Within ML-r2SCAN+rVV10, monoclinic Ni$_{2}$IrP$_{2}$ (space group C2/m) is found to have a density of 9.9 g/cm³. NaMnO4 (space group Cmcm) was studied in ML-r2SCAN + spin-orbit coupling, where its r2SCAN gap with the coupling equals 1.93 eV. Within ML-r²SCAN, Sc5HfN4 (space group C2/m) is found to have a net moment of 0.001 μB/atom. Within ML-r²SCAN, monoclinic CoGeS (space group P2$_{1}$/c) is found to have a reflectance (633 nm) of 48.5 %. triclinic C$_{21}$H$_{23}$NLa$_{5}$As (space group P1) was studied in ML-r2SCAN+rVV10, where its hole density of states mass equals 5.7 m_e. Within ML-r2SCAN+U, cubic SnCu$_{3}$O$_{4}$ (space group Pm$\bar{3}$n) is found to have a volume of 11.3 Å³/atom. Within ML-r²SCAN, NaPr2(SO4)2F3 (space group C2/c) (at 300 K) is found to have a median free path (heat carriers) of 14.2 nm. Within ML-r²SCAN, rhombohedral Sc$_{4}$RhNb$_{2}$Zn (space group R$\bar{3}$m) is found to have a reflectance (650 nm) of 58.0 %. BaSrLa8Si6O26 (space group P3) was studied in ML-r²SCAN, where its r2SCAN gap without the coupling equals 5.15 eV. Within ML-r2SCAN + spin-orbit coupling, rhombohedral Li$_{2}$LaAtO$_{6}$ (space group R$\bar{3}$) is found to have a conduction spin splitting coefficient α of 0.0000 eV Å. Within ML-r2SCAN+rVV10 shifted to the HSE06 gap, rhombohedral AcIBrF (space group R3m) is found to have a Abbe number of 29.2. orthorhombic Li$_{4}$Lu$_{6}$S$_{3}$O$_{10}$ (space group I222) (T/K = 300) was studied in ML-r²SCAN, where its median speed (heat carriers) equals 2.59 km/s.